Estimates for ideal, clean interfaces

Formula & Theory & Work of separation [J/m²] \\
\hline
rhombohedral ZnTiO$_{3}$(0001)/fluorite-type RaF$_{2}$(111) interface & surrogate r2SCAN+rVV10 & 1.5 \\